Machine-learning estimates, not calculations

## diamond cubic Si (#227), H(Si)-Si(i) complex
ML-predicted HSE06 results
binding energy ((H(Si)-Si(i))⁰ from H(Si)⁻ + Si(i)⁺, isolated defects minus complex): 3.35 eV